Rough figures, taken from calculations and perturbed at random

m-HfO2, pair made of La at the Hf position and Ta at the Hf position (LaHf–TaHf)
functional: approximate HSE
remark: the host may rearrange around La_Hf–Ta_Hf(+2); the host may rearrange around La_Hf(+1)
complex binding energy (energy cost of separating the pair) for La_{Hf}[+] + Ta_{Hf}[+] -> (La_{Hf}-Ta_{Hf})[2+]: -0.01 eV

GaAs, pair made of Te at the As position and a vacancy on the Ga sublattice (TeAs–VGa)
functional: approximate HSE
remark: v_Ga can rearrange into a lower defect
complex binding energy (energy cost of separating the pair) for Te_{As}[+] + V_{Ga}[3−] -> (Te_{As}-V_{Ga})[2−]: 1.38 eV

GaN, pair made of Ca at the Ga position and Ca at the Ga position (CaGa–CaGa)
functional: approximate HSE
complex binding energy (energy cost of separating the pair) for Ca_{Ga}[−] + Ca_{Ga}[−] -> (Ca_{Ga}-Ca_{Ga})[2−]: -0.85 eV

monoclinic Ga2O3, pair made of Ca at the Ga position and Li at the Ga position (CaGa–LiGa)
functional: approximate HSE
complex binding energy (energy cost of separating the pair) for Ca_{Ga}[−] + Li_{Ga}[−] -> (Ca_{Ga}-Li_{Ga})[2−]: 0.43 eV

2H-WSe2 [P63/mmc], pair made of Cl at the Se position and a vacancy on the W sublattice (ClSe–VW)
functional: approximate HSE
complex binding energy (energy cost of separating the pair) for neutral defects: 2.7 eV

ZnO, pair made of Li at the Zn position and a vacancy on the Zn sublattice (LiZn–VZn)
functional: approximate HSE
remark: Li_Zn–v_Zn(+1) can rearrange into a lower defect; a level of Li_Zn(0) may be missing; Li_Zn probably holds its hole too weakly here
complex binding energy (energy cost of separating the pair) for Li_{Zn}[0] + V_{Zn}[+] -> (Li_{Zn}-V_{Zn})[+]: 0.65 eV

α-Al2O3 [R-3c], Cl on O's site next to a vacancy of Al
functional: approximate HSE
remark: Cl_O–v_Al can rearrange into a lower defect; v_Al can rearrange into a lower defect
complex binding energy (energy cost of separating the pair) for Cl_{O}[+] + V_{Al}[−] -> (Cl_{O}-V_{Al})[0]: 3.26 eV

Cu2O [Pn-3m], vacancy of Cu next to a vacancy of O
functional: approximate HSE
remark: the host may rearrange around v_Cu(0)
complex binding energy (energy cost of separating the pair) for neutral defects: 0.03 eV

molybdenite (MoS2) [P63/mmc], pair made of P at the S position and Ti at the Mo position (PS–TiMo)
functional: approximate HSE
complex binding energy (energy cost of separating the pair) for neutral defects: -0.28 eV

HfZrO4 [Pc], Si on Hf's site next to a vacancy of Hf, an ordered alloy
functional: approximate HSE
remark: the host may rearrange around Si_Hf–v_Hf(0); v_Hf(0) can rearrange into a lower defect; the host may rearrange around v_Hf(0); v_Hf can rearrange into a lower defect
complex binding energy (energy cost of separating the pair) for neutral defects: 1 eV

β-SiC, pair made of B at the C position and O at the C position (BC–OC)
functional: approximate HSE
complex binding energy (energy cost of separating the pair) for neutral defects: 2.46 eV

Si, pair made of substitutional Zn and a Si self-interstitial (Zn_{Si}–Si_{i})
functional: approximate HSE
remark: Zn_Si–Si_i(+2) has rearranged away from the named sites
complex binding energy (energy cost of separating the pair) for Fermi level at the valence band maximum: 3.56 eV